# Learned estimates of DFT results for materials that may not exist (not first-principles results)

When PdNdP (P2/c) is calculated with ML-PBEsol, the resistivity at 300 K is 68 μΩ cm.

We ran ML-r2SCAN+rVV10 on C54Si38N8 glass (ρ = 1.691 g/cm³) (remark: a learned potential made the glass) and found that its Young's modulus is 97 GPa.